Machine-learning estimates for real and hypothetical materials (not simulated directly):

Crystal; Symmetry; Theory; Position of the strongest infrared absorption band [cm-1]
GaAlK2Te2Se2; Cc, no. 9; ML-r2SCAN; 313
niobium oxynitride; P2_1/c, no. 14; ML-r2SCAN; 542
mercury pyroantimonate pyrochlore; -; ML-r2SCAN; 556
cesium hexafluoroscandate; P4/mnc, no. 128; ML-r2SCAN; 488
Zn2CdP4Pd2; P-1, no. 2; ML-r2SCAN+rVV10 and r2SCAN; 332
Mg14MnNiO16; Pmmm; ML-r2SCAN+U and HSE06; 377
In2AlSr2Cs3O11; P-1, no. 2; ML-r2SCAN; 500
Co2Li3SbO6; C2/m, no. 12; ML-r2SCAN+U and HSE06; 363
Na4HgTe2; P4/mmm; ML-r2SCAN; 124
C4H9NO2S; P-1; ML-r2SCAN; 2631
CuLi2KO2; I4mm, no. 107; ML-r2SCAN; 595
Cu2Ca3O4Cl2; I4/mmm, no. 139; ML-r2SCAN+rVV10 and HSE06; 466